Estimates, from a fitted model

# ML-estimated fundamental gap [eV]; ML-estimated bulk modulus [GPa]; ML-estimated formation enthalpy [eV/atom]
trigonal Se₀.₃S₀.₇ (P3₁21) 2.35, 11, 0.00
Bi₁.₄₇Sb₀.₅₃Te₃ 0.15, 37, -0.15
monoclinic InLi₅Se₄ (P2₁/m) 2.87, 33, -1.2
Ba₃N₂ (barium nitride) 0.82, 37, -0.67
Fe₃P₂Se₈ 1.04, 33, -0.33
SbTeF 1.31, 27, -1.1
BiI0.07Br0.93 0.31, 19, -0.49
NbCaSe₃ 0.76, 54, -1.4
VAlTe₂Se₈ 0.96, 25, -0.40
SbBrO₄ 3.44, 30, -0.62
Cs₄HgH₀.₄Se₄N₀.₆O₀.₅ 1.68, 16, -0.9
Sn₀.₀₂Ge₀.₉₈Se 1.14, 35, -0.28
SrSb₂Se₆ 1.11, 34, -0.61
Ga₂S₁.₁₇Se₁.₈₃ 2.52, 45, -0.9
Be₂Li₂BaGe₂As₄ 0.84, 53, -0.52
Cu₃Br₀.₈₅Cl₀.₁₅O₀.₃₉₆ 1.99, 60, -0.32